Estimates from a network trained on simulations (not first-principles results):

AgAlGeO4 (space group I-4, #82), T = 300 K by ML-r²SCAN → isotopically pure lattice thermal conductivity 3.16 W/(m K)
BaSr2F6 (space group I4/mmm, #139), (213) surface plane by ML-r2SCAN+rVV10 → surface energy γ 0.60 J/m2
lead in ruthenium at 450 K by ML-r²SCAN → segregation free energy at grain boundaries (ΔF_seg) -1.03 eV
C5H9Br3O2 (space group P21/m), (100) surface, from the bulk band edges by ML-HSE06 → ionization energy 6.75 eV